Estimates, from a fitted model

For each compound: ML-estimated melting point T_m [K]; ML-estimated linear thermal expansivity [10⁻⁶/K]; ML-estimated incompressibility [GPa]
Rb3GdCl6 (space group Fm-3m) 1041, 28.4, 17
NbIn3 (space group Pm-3m) 1437, 12.5, 90
Eu2B2Se5 1180, 13.1, 39
Li0.3Cs0.7Cl 788, 45.9, 18
SnHg7As4Cl6 (space group P213) 631, 22.7, 31
Tb26Ru8Sn9 1470, 11.2, 69
CsK 330, 62.1, 2.4
Mn3ReAgW3O16 1250, 8.9, 110